Machine-learning estimates, not calculations

baddeleyite-type HfO2, interstitial vanadium atom paired with an interstitial N atom by ML-estimated HSE06 hybrid DFT → pair binding energy (energy released on pairing) for N_i^{-1} + vanadium_i^{0} ⇌ (N_i–vanadium_i)^{-1} 2.02 eV